Estimates, from a fitted model

Columns: ML-estimated electronic permittivity; ML-estimated modulus of elasticity [GPa]; ML-estimated modulus of rigidity [GPa]
P₄N₃F₁₁ 1.91 19.0 7.8
Y₀.₈₅VBi₀.₁₅O₄ 4.16 124 46.6
Fe₄TeP₁₂ 19.0 285 122
Cu₀.₀₂Co₀.₉₈F₂ 2.27 92 35.9
Ca₂EuZn₂CdP₄ 10.3 97 39.9
Dy₂Ge₂Se₇ 7.2 53 20.5
CeBr₄ 3.90 22.2 8.4
Mn₄ZnSi₂Cl₁₀ 3.57 32.4 12.9
GeAs₂Se₆ 8.4 26.1 10.6
PtSb₁.₉₅Ga₀.₀₅ 31.1 154 61
Fe₂S₀.₁₈O₂.₈₂ 5.2 129 47.3
SnSe₂S₆ 6.4 26.1 10.6
Bi₀.₂₄Y₀.₇₆VO₄ 4.39 117 44.1
Cs₁.₉Rb₀.₁Co₃Se₄ 5.4 32.2 12.4
RbGaO₂ 2.90 85 32.8
Al0.07Ga0.93N 5.0 277 115
EuPdS₂ 9.8 69 26.7
BaAg2GeTe4 9.0 33.3 12.7
Cs₂NaH₆N₃ 2.72 25.5 9.9
Bi₀.₃Sb₀.₇I₃ 7.5 17.9 6.9
Ho₃SiSe₂N₃ 6.3 139 55
LaS₄As₁₂ 10.7 46.3 18.7
ordered Al₀.₇₅Ga₀.₂₅Sb 11.0 76 31.3
FeAg₂GeS₄ (P3₁, no. 144) 6.6 54 19.5